Machine-learning estimates (not first-principles results)

Q: What does ML-r²SCAN with HSE06 band edges give for Ti4P3 deposited on ZnO (0001) (remark: this method failed a lab check)?
A: The electron barrier is -0.80 eV.

Q: What does ML-r²SCAN with HSE06 band edges give for Ta5Si3 on SiGe(110) (remark: this method failed a lab check)?
A: The electron barrier is 0.64 eV.

Q: What does ML-r²SCAN with HSE06 band edges give for Zr2Ga deposited on AlN (0001) (remark: this method failed a lab check)?
A: The electron barrier is 2.53 eV.

Task: estimate the ML-r²SCAN with HSE06 band edges result for Ca5Sb3 on AlGaN2(0001) (remark: this method failed a lab check).
Answer: electron barrier 0.92 eV

Task: estimate the ML-r²SCAN with HSE06 band edges result for YAg on AlGaSb2(001) (remark: this method failed a lab check).
Answer: electron barrier 0.15 eV

Q: What does ML-r²SCAN with HSE06 band edges give for ScSb on Ge(110) (remark: this method failed a lab check)?
A: The electron barrier is 0.49 eV.

Task: estimate the ML-r²SCAN with HSE06 band edges result for Nb2AlC on AlN(10-10) (remark: this method failed a lab check).
Answer: electron barrier 2.62 eV

Q: What does ML-r²SCAN with HSE06 band edges give for MgY deposited on AlGaN2 (000-1) (remark: this method failed a lab check)?
A: The electron barrier is 1.59 eV.

Q: What does ML-r²SCAN with HSE06 band edges give for Lu5Si3 deposited on Si (100), with interfacial S (remark: this method failed a lab check)?
A: The electron barrier is 0.18 eV.

Task: estimate the ML-r²SCAN with HSE06 band edges result for YPt2 on AlGaAs2(001) (remark: this method failed a lab check).
Answer: electron barrier 0.67 eV

Q: What does ML-r²SCAN with HSE06 band edges give for Be deposited on 3C-SiC (110) (remark: this method failed a lab check)?
A: The electron barrier is 0.38 eV.

Q: What does ML-r²SCAN with HSE06 band edges give for MgCu2 deposited on InAlAs2 (110) (remark: this method failed a lab check)?
A: The electron barrier is 0.45 eV.

Task: estimate the ML-r²SCAN with HSE06 band edges result for Pd2Ga on Ge(111) (remark: this method failed a lab check).
Answer: electron barrier 0.65 eV

Q: What does ML-r²SCAN with HSE06 band edges give for Nb3Os deposited on Si (110), with interfacial Sc (remark: this method failed a lab check)?
A: The electron barrier is 0.33 eV.

Q: What does ML-r²SCAN with HSE06 band edges give for ZrPt3 deposited on β-Ga2O3 (001) (remark: this method failed a lab check)?
A: The electron barrier is 0.40 eV.

Q: What does ML-r²SCAN with HSE06 band edges give for La4Rh3 deposited on c-BN (001) (remark: this method failed a lab check)?
A: The electron barrier is 3.58 eV.

Q: What does ML-r²SCAN with HSE06 band edges give for NiP3 deposited on F-terminated diamond (110) (remark: this method failed a lab check)?
A: The electron barrier is 1.10 eV.

Q: What does ML-r²SCAN with HSE06 band edges give for Rh3Se8 deposited on InAlAs2 (110) (remark: this method failed a lab check)?
A: The electron barrier is 0.63 eV.

Task: estimate the ML-r²SCAN with HSE06 band edges result for CaAl2 on GaN(0001) (remark: this method failed a lab check).
Answer: electron barrier 0.47 eV

Task: estimate the ML-r²SCAN with HSE06 band edges result for Zr3Cu4Si2 on β-Ga2O3(-201) (remark: this method failed a lab check).
Answer: electron barrier -0.19 eV

Q: What does ML-r²SCAN with HSE06 band edges give for Sn deposited on 6H-SiC (000-1) (remark: this method failed a lab check)?
A: The electron barrier is 2.13 eV.

Q: What does ML-r²SCAN with HSE06 band edges give for YB12 deposited on ZnO (0001) (remark: this method failed a lab check)?
A: The electron barrier is -0.73 eV.

Q: What does ML-r²SCAN with HSE06 band edges give for LaH2 deposited on β-Ga2O3 (001) (remark: this method failed a lab check)?
A: The electron barrier is -0.12 eV.

Task: estimate the ML-r²SCAN with HSE06 band edges result for Ni2In3 on Si(110), with segregated Ga (remark: this method failed a lab check).
Answer: electron barrier 0.60 eV

Task: estimate the ML-r²SCAN with HSE06 band edges result for Er5Ga3 on GaAs(001) (remark: this method failed a lab check; 4f levels left out).
Answer: electron barrier 0.25 eV

Q: What does ML-r²SCAN with HSE06 band edges give for Pt3Sn deposited on H-terminated diamond (111) (remark: this method failed a lab check)?
A: The electron barrier is 4.72 eV.

Q: What does ML-r²SCAN with HSE06 band edges give for TiRh3 deposited on AlGaAs2 (001) (remark: this method failed a lab check)?
A: The electron barrier is 0.88 eV.

Q: What does ML-r²SCAN with HSE06 band edges give for Ti3SiC2 on SiGe(110) (remark: this method failed a lab check)?
A: The electron barrier is 0.62 eV.

Task: estimate the ML-r²SCAN with HSE06 band edges result for Er3Si5 deposited on diamond (110) (remark: this method failed a lab check; 4f levels left out).
Answer: electron barrier 4.27 eV

Task: estimate the ML-r²SCAN with HSE06 band edges result for NbAu2 deposited on 3C-SiC (100) (remark: this method failed a lab check).
Answer: electron barrier 0.45 eV

Task: estimate the ML-r²SCAN with HSE06 band edges result for V2H deposited on ZnO (000-1) (remark: this method failed a lab check).
Answer: electron barrier 0.15 eV

Task: estimate the ML-r²SCAN with HSE06 band edges result for PtSn2 deposited on ZnO (10-10) (remark: this method failed a lab check).
Answer: electron barrier 0.01 eV